| compound | functional | remark | density [g/cm³] |
|---|---|---|---|
| non-crystalline Sb23Ge30In35Se12 | ML-r2SCAN+rVV10 | a learned potential made the glass | 6.02 |
| non-crystalline Hf16In17Se36S31 | ML-r2SCAN+rVV10 | a learned potential made the glass | 5.84 |
| non-crystalline 58.6MgO–27.2TiO2–4.7Ta2O5–9.4SiO2 (mol%) | ML-r2SCAN+rVV10 | a learned potential made the glass | 3.99 |
| non-crystalline Si0.79Zr0.21O0.58N0.947 | ML-r2SCAN+rVV10 | a learned potential made the glass | 3.46 |
| non-crystalline 71.2TiO2–17.8ZrO2–4.7La2O3–6.3SiO2 (mol%) | ML-r2SCAN+rVV10 | a learned potential made the glass | 4.39 |
| amorphous Ti58Nb42 oxide | ML-r2SCAN+rVV10 | a learned potential made the glass | 4.21 |
| non-crystalline 38.9B2O3–33.3BaO–27.8SiO2 (mol%) | ML-r2SCAN+rVV10 | a learned potential made the glass | 3.29 |
| amorphous Ti63Co37 oxide | ML-r2SCAN+rVV10 | a learned potential made the glass | 4.39 |
| non-crystalline As36Te64 | ML-r2SCAN+rVV10 | a learned potential made the glass | 5.45 |
| non-crystalline Se25W15S60 | ML-r2SCAN+rVV10 | a learned potential made the glass | 3.79 |
| non-crystalline Si0.86Sr0.12B0.02O1.733N0.091 | ML-r2SCAN+rVV10 | a learned potential made the glass | 2.58 |
| a-As18Ge17La65 | ML-r2SCAN+rVV10 | a learned potential made the glass | 6.21 |